Task: estimate the ML-r2SCAN+rVV10 and r2SCAN result for GaSiSe in P-3m1, trigonal.
Answer: electron polaron mass 0.188 m_e

Q: What does ML-r2SCAN+rVV10 give for YAgTeSe in Cmm2?
A: The vibrational Helmholtz energy A_vib at 1000 K is -514 meV atom⁻¹.

Task: estimate the ML-r²SCAN result for Pb4LuTaO8 in Cmmm.
Answer: conduction-band density-of-states effective mass 0.52 m_e

Task: estimate the ML-r²SCAN result for OsAsSi4 in R-3c, rhombohedral.
Answer: DOS(EF) 0.351 per eV per atom